Estimates for ideal, clean interfaces

We ran surrogate r2SCAN+rVV10 on hexagonal AlN (11-20) covered by tetragonal MgF2 (110) and found that its work of separation (WoS) is 1.11 J/m². We ran surrogate r2SCAN+rVV10 on rhombohedral B6P (0001) covered by trigonal TiS2 (0001) and found that its work of separation (WoS) is 2.19 J/m².